| compound | space group | method | transport spin polarization [%] |
|---|---|---|---|
| NbMn7Se9S7 | P63/mmc | ML-r2SCAN+rVV10 | 90 |
| Ni4Co11Y3 | P6/mmm | ML-DFT (r2SCAN) | 60 |
| Ir5Co5C4 | R32 | ML-DFT (r2SCAN) | 11 |
| Sn2Ru3Mn | Cmmm | ML-DFT (r2SCAN) | 5 |
| Pb12Ag3CuPu5Eu15 | Cmme | ML-DFT (r2SCAN) | -10 |
| Cu8Nb2Ta5RbTe5 | P3m1 | ML-r2SCAN+rVV10 | 3 |
| FeCr3Gd2B4 | Fddd | ML-DFT (r2SCAN) | 4 |
| TiMnN2 | I41/amd | ML-DFT (r2SCAN) | -20 |
| CdCo4Zr | F-43m | ML-DFT (r2SCAN) | 18 |
| Ni16MgBa2 | R3m | ML-DFT (r2SCAN) | 57 |
| Al2Co3Sc | P-3m1 | ML-DFT (r2SCAN) | 11 |
| PtVZr2 | P4/mmm | ML-DFT (r2SCAN) | -10 |
| Mg25Zr4In4Cu2Sn3 | F-43m | ML-DFT (r2SCAN) | -1 |
| RhNiCaBa | R3m | ML-r2SCAN+rVV10 | 12 |
| SrIr5Al4 | P4/mmm | ML-DFT (r2SCAN) | 10 |
| Mn2CrV | Cmce | ML-DFT (r2SCAN) | 74 |